# Machine-learning estimates for possibly hypothetical materials (not calculations)

With ML-r2SCAN+rVV10 shifted to the HSE06 gap, we obtain for RbLiThSe3 in Cmcm a refractive index in the long-wavelength limit of 2.3.
Calculations on Ra2YCu2FeO7 in Ima2 with ML-r2SCAN+U shifted to the HSE06 gap yield a refractive index in the long-wavelength limit of 2.2.
Calculations on Zn2SnSiN4 in Pmn2_1 with ML-r2SCAN+rVV10 shifted to the HSE06 gap yield a refractive index in the long-wavelength limit of 2.3.
Calculations on Bi4Te5Se in Cm with ML-r2SCAN+rVV10 shifted to the HSE06 gap yield a refractive index in the long-wavelength limit of 5.0.
Calculations on NaTlBr2 in P4/mmm with ML-r2SCAN shifted to the HSE06 gap with spin–orbit coupling yield a refractive index in the long-wavelength limit of 2.1.
With ML-r2SCAN+U shifted to the HSE06 gap, we obtain for Ti2WO6 in P-3m1 a refractive index in the long-wavelength limit of 3.0.
With ML-r2SCAN shifted to the HSE06 gap, we obtain for Cs3Ca14NpPd2O22 in C2/m a refractive index in the long-wavelength limit of 1.9.
With ML-r2SCAN shifted to the HSE06 gap, we obtain for FrMn2Tl4Fe2F14 in P1 a refractive index in the long-wavelength limit of 1.7.